Calculated results with some random noise added

Compound & Symmetry & Case & Method & Result \\
\hline
diamond cubic Si & Fd-3m & fluorine-gold pair (F_i–Au_Si) & approximate hybrid DFT (HSE06) & binding energy of the complex for Au_Si (q = 0) + F_i (q = -1) ⇌ (Au_Si-F_i) (q = -1) (> 0 is attractive) 0.92 eV \\
β-Ga2O3 & C2/m & Mg on Ga's site next to Si on Ga's site & approximate hybrid DFT (HSE06) & binding energy of the complex for neutral defects (> 0 is attractive) 4.13 eV \\
θ-Al2O3 & C2/m & oxygen–aluminum divacancy (V_O–V_Al) & approximate hybrid DFT (HSE06) & binding energy of the complex for V_Al (q = -2) + V_O (q = +2) ⇌ (V_Al-V_O) (q = 0) (> 0 is attractive) 3.81 eV \\
anatase TiO2 & I4_1/amd & yttrium-yttrium pair (Y_Ti–Y_Ti) & approximate hybrid DFT (HSE06) & binding energy of the complex for Fermi energy at mid-gap (> 0 is attractive) -0.01 eV \\